Surrogate-model predictions for materials that may not exist

[ML-hybrid DFT (HSE06)] amorphous Si58La42 oxide (remark: a learned potential made the glass): estimated bandgap with tail states = 5.78 eV
[ML-r2SCAN+rVV10] double-layer Ti₃Se₄ (remark: this method failed a lab check): ideal work of separation = 0.361 J m-2
[ML-DFT (r2SCAN)] LiMgScZnSe₄ (C2/c): bulk elastic modulus = 56 GPa
[ML-DFT (r2SCAN)] Ca(SCN)₂·2H₂O (Pnma): low-frequency dielectric constant = 6.25
[ML-DFT (r2SCAN)] amorphous Si68Sb4Te26S2 (remark: a learned potential made the glass): dielectric constant κ (static) = 14.1
[ML-r2SCAN+rVV10 with HSE06 band edges] interface between Ru(0001) and TiO₂(110) (brookite type): φ_Bn = 0.54 eV
[ML-r2SCAN+rVV10] ordered Ta₀.₅Nb₀.₅NiTe₅ (Cmcm), neutral Ni vacancy (VNi), Ni-rich: formation enthalpy = 1.51 eV
[ML-DFT (r2SCAN)] PtPbBrF₉ (P2): hole mass = 6.1 m_0
[ML-r2SCAN+rVV10 with HSE06 band edges] film of I4/mmm Na₃PaF₈(110) on Pm3̄m Ca₃SnO(110): valence band offset (film relative to the substrate) = -6.30 eV
[ML-hybrid DFT (HSE06)] Si₂₂Ge₂P₄S₇ (P2₁): estimated E_g = 1.34 eV
[ML-r2SCAN+rVV10 with HSE06 band edges] film of C2/c BiO₂(100) on Fd3̄m ZnAl₂O₄(100): valence band offset (film relative to the substrate) = 0.80 eV
[ML-r2SCAN+rVV10 with HSE06 band edges] monolayer ZrS3 on Pt(111) (remark: this method failed a lab check): φ_Bn = 0.32 eV
[ML-r2SCAN on a learned potential's paths] Ba₄Mg(SiN₂)₄F₂ (P2₁/c), vacancy-mediated F self-diffusion, ion charge: -1, path: the easiest: barrier height for migration = 1.74 eV
[ML-r2SCAN+rVV10] interface between TiAl(101) and rock salt-type VN(001) (remark: this method failed a lab check): work of separation W_sep = 2.41 J m-2
[ML-DFT (r2SCAN)] Ba₂Cu₄BiSb₃ (P4̄m2): estimated E_g = 0.00 eV
[ML-DFT (r2SCAN)] Nb5NiGe3 (P63/mcm): shear modulus = 106 GPa